Machine-learning estimates, not calculations

HfO₂ [Pca2₁], N(O)-Sc(Hf) associate
functional: surrogate HSE06
binding energy (positive if they attract) (N_O(+3) + Sc_Hf(-1) → N_O–Sc_Hf(+2)): 0.98 eV

quartz (SiO₂) [P3₂21], B(Si)-Te(O) associate
functional: estimated HSE06
binding energy (positive if they attract) (B_Si(0) + Te_O(+1) → B_Si–Te_O(+1)): 3.89 eV

4H-SiC, Cr(Si)-F(C) associate
functional: ML-HSE06
binding energy (positive if they attract) (Cr_Si(-1) + F_C(+1) → Cr_Si–F_C(0)): 1.76 eV

cubic Sc2O3 [Ia-3], Sr on Sc's site next to a vacancy of Sc
functional: ML-estimated HSE06
binding energy (positive if they attract) (between neutral defects): 1.49 eV